At the ML-r2SCAN+rVV10 level, Hf(0001) on WO2(111) (tugarinovite structure) shows a metal–substrate distance of 1.27 Å.
At the ML-r2SCAN+rVV10 level, Ta(110) on BaF2(111) (fluorite structure) shows a metal–substrate distance of 2.20 Å.
At the ML-r2SCAN+rVV10 level, Cr(110) on LiTaO3(10−10) (lithium niobate structure) shows a metal–substrate distance of 1.38 Å.
According to ML-r2SCAN+rVV10, the tungsten(110)/yttrium hexaboride (111) interface has a metal–substrate distance of 1.67 Å.
According to ML-r2SCAN+rVV10, the cobalt(0001)/Ga-terminated Ti2GaC(0001) interface has a metal–substrate distance of 2.06 Å.
According to ML-r2SCAN+rVV10, the indium(101)/diniobium carbide (0001) interface has a metal–substrate distance of 2.39 Å.
At the ML-r2SCAN+rVV10 level, the rhodium(111)/magnesium titanate (10−14) interface shows a metal–substrate distance of 1.70 Å.
According to ML-r2SCAN+rVV10, the platinum(001)/nickel monosilicide (210) interface has a metal–substrate distance of 1.33 Å.
At the ML-r2SCAN+rVV10 level, the barium(110)/Re-terminated rhenium diboride (0001) interface shows a metal–substrate distance of 2.93 Å.
At the ML-r2SCAN+rVV10 level, the lead(111)/graphite-type carbon(0001) interface shows a metal–substrate distance of 3.61 Å.
According to ML-r2SCAN+rVV10, the CuPd(110)/diamond-type carbon(111) interface has a metal–substrate distance of 1.96 Å.
According to ML-r2SCAN+rVV10, the chromium(110)/PdCoO2(01−12) interface has a metal–substrate distance of 1.47 Å.
According to ML-r2SCAN+rVV10, the cobalt(0001)/lanthanum scandate (010) interface has a metal–substrate distance of 1.87 Å.
At the ML-r2SCAN+rVV10 level, CuZn(110) on LaInO3(001) (orthorhombic perovskite structure) shows a metal–substrate distance of 1.91 Å.
At the ML-r2SCAN+rVV10 level, the rhodium(111)/Ti-terminated Ti2SC(0001) interface shows a metal–substrate distance of 2.23 Å.
At the ML-r2SCAN+rVV10 level, Sb(0001) on Nb-ended Nb2AlC(0001) (211 MAX structure) shows a metal–substrate distance of 2.34 Å.
At the ML-r2SCAN+rVV10 level, the thallium(0001)/Ca-terminated calcium stannate (010) interface shows a metal–substrate distance of 2.81 Å.
According to ML-r2SCAN+rVV10, W(110) on HfC(001) (rock salt structure) has a metal–substrate distance of 1.79 Å.
At the ML-r2SCAN+rVV10 level, the CuPd(110)/tin dioxide (100) interface shows a metal–substrate distance of 1.60 Å.
According to ML-r2SCAN+rVV10, the nickel monoaluminide (110)/B-terminated hafnium diboride (0001) interface has a metal–substrate distance of 1.83 Å.
According to ML-r2SCAN+rVV10, the iridium(001)/disilicon dinitride oxide (110) interface has a metal–substrate distance of 1.85 Å.
At the ML-r2SCAN+rVV10 level, the platinum(111)/zirconium nitride (001) interface shows a metal–substrate distance of 2.38 Å.
According to ML-r2SCAN+rVV10, the rhodium(111)/VSi-terminated trivanadium silicide (001) interface has a metal–substrate distance of 1.79 Å.
At the ML-r2SCAN+rVV10 level, Ni(001) on Al-ended Ti3AlC2(0001) (312 MAX structure) shows a metal–substrate distance of 1.79 Å.